Learned estimates of DFT results for materials that may not exist

ML-HSE06 run on Ba2InO (Cmcm) finished: estimated band gap = 0.00 eV
ML-r2SCAN run on CuF6C (Amm2, #38) (remark: without LO-TO splitting) finished: highest phonon wavenumber at q = 0 (without LO–TO splitting) = 1348 cm^-1
ML-r²SCAN with HSE06's shift run on amorphous (SiO2)0.72(PbO)0.22(MgO)0.06 (remark: a learned potential made the glass; this method failed a lab check) finished: estimated Tauc gap energy ET = 4.75 eV
ML-r²SCAN+rVV10 with HSE06 band edges run on P63/mmc La(0001) on Fd-3m MgSc2S4(110) (remark: this method failed a lab check) finished: n-type Schottky barrier height = 0.05 eV
ML-r²SCAN with HSE06 band edges run on Hf2N2S (Immm, #71), Os dopant on a Hf site (OsHf) (remark: further charges may be stable) finished: acceptor ionization energy (0/-1) = 1.58 eV
ML-r2SCAN run on Y3PdZn4 (Fmm2) finished: formation energy = -0.51 eV per atom
ML-r²SCAN+rVV10 run on film of indium antimonide (110) [F-43m] on Ca4P2O (001) [I4/mmm], lattice match 2 (remark: this method failed a lab check) finished: interface separation energy = 0.52 J m⁻²
ML-HSE06 + SOC run on HgxMg1−xSe (x = 0.0625)/Si1−xGex (x = 0.5), coherently strained to (001)-oriented Si0.53125Ge0.46875 (remark: this method failed a lab check) finished: Ec(Si0.5Ge0.5) - Ec(Hg0.0625Mg0.9375Se) = -0.15 eV
ML-r2SCAN run on Sn3Rh2CoMg3 (Pmmm, #47), (1 1 0) slab finished: workfunction = 3.91 eV
ML-HSE06 + SOC run on GaAs1−xSbx (x = 0.6875)/gallium arsenide, coherently strained to (001)-oriented GaAs (remark: this method failed a lab check) finished: Ev(GaAs0.3125Sb0.6875) - Ev(GaAs) = 0.87 eV
ML-r²SCAN+rVV10 run on film of chromia (0001) [R-3c] on scandium monosilicide (010) [Cmcm] (remark: this method failed a lab check) finished: interface separation energy = 2.64 J m⁻²
ML-r2SCAN run on La4Mo3W3O24 (P-1), temperature: 300 finished: directionally averaged lattice thermal conductivity κl at 300 K for a monoisotopic composition (Peierls–Boltzmann equation, r2SCAN) = 1.04 W/(m K)